Machine-learning estimates, not calculations

## wurtzite gallium nitride, pair made of S incorporated on the N sublattice and a Ga monovacancy
ML-HSE06 results
remark: shallow levels aren't counted
(-/2-) CTL above the VBM: 1.89 eV

## baddeleyite-type hafnium oxide, pair made of Sc incorporated on the Hf sublattice and Ta incorporated on the Hf sublattice
ML-estimated HSE06 results
binding energy (Sc_Hf^{0} + Ta_Hf^{+} ⇌ (Sc_Hf–Ta_Hf)^{+}, isolated defects minus complex): 0.07 eV

## 4H-silicon carbide in P6_3mc, no. 186, pair made of a C-on-Si antisite defect and Ga incorporated on the C sublattice
surrogate HSE06 results
remark: shallow levels aren't counted
(2+/+) CTL above the VBM: 0.27 eV

## monoclinic gallium oxide, pair made of P incorporated on the Ga sublattice and Zr incorporated on the Ga sublattice
estimated HSE06 results
binding energy (neutral pair from neutral constituents, isolated defects minus complex): 0.4 eV

## monoclinic zirconia, pair made of Cl incorporated on the O sublattice and Fe at an interstitial site
surrogate HSE06 results
remark: shallow levels aren't counted
(2+/+) CTL above the VBM: 3.4 eV

## α-alumina in R-3c, no. 167, pair made of Ga incorporated on the Al sublattice and I incorporated on the O sublattice
estimated HSE06 results
binding energy (Ga_Al^{2-} + I_O^{-} ⇌ (Ga_Al–I_O)^{3-}, isolated defects minus complex): 0.83 eV

## diamond cubic silicon, pair made of a substitutional Be impurity and a substitutional Ga impurity
surrogate HSE06 results
remark: shallow levels aren't counted
(-/2-) CTL below the CBM: 0.66 eV